formula; space group; case; theory; remark; result
ScTiMn3Ge; P63mc; -; ML-r²SCAN; -; plasma energy ħω_p (r2SCAN) 1.7 eV
Ba2Pb3O8; C2/m; (31-1) surface plane; ML-r²SCAN; -; ionization energy 6.0 eV
Ag2ZrH6; P42/mnm; -; ML-HSE; -; electronic dielectric constant 6.3
bilayer GeSe2; -; -; ML-r2SCAN+rVV10; this method failed a lab check; ideal work of separation 0.26 J/m²
bcc Cr; -; isolated Co solute atom; ML-r²SCAN; -; heat of solution with respect to the pure elemental solute 0.6 eV
Pm-3n V3Sb(110) on P-4m2 AlInAs2(100) [zincblende (110)]; -; -; ML-r2SCAN+rVV10 with HSE06 band edges; this method failed a lab check; barrier height ΦBn 0.6 eV
LiZnPO4·H2O; Pna21; -; ML-r2SCAN+rVV10; -; E_f -1.9 eV atom⁻¹
amorphous Sb44Te56; -; -; ML-r2SCAN+D3; a learned potential made the glass; ΔEf 0.0 eV atom⁻¹
Mg2NiIn; P4/mmm; (100) surface; ML-r²SCAN; -; r2SCAN-calculated adsorption energy E_ads for HCOO -3.2 eV
non-crystalline silicon magnesium oxynitride (Si0.93Mg0.07O1.428N0.335); -; -; ML-r²SCAN; a learned potential made the glass; ΔEf -2.5 eV atom⁻¹
amorphous Ge12Ti63As25; -; -; ML-r2SCAN+rVV10; a learned potential made the glass; modulus of elasticity 128 GPa
CsScTeSe; P63mc; -; ML-r2SCAN+rVV10; -; E_f -1.7 eV atom⁻¹
MnHBr; P4/nmm; at 300 K; ML-r²SCAN; -; κL (isotopically pure) 3 W/(m·K)
LiBe4P3; Cmcm; -; ML-r²SCAN; -; ε_elec from r2SCAN 9
NaBa2AlO4; I-42m; at 300 K; ML-r²SCAN; -; κL (isotopically pure) 2.4 W/(m·K)
WMoNiRu; Pmmm; -; ML-r²SCAN; -; B0 295 GPa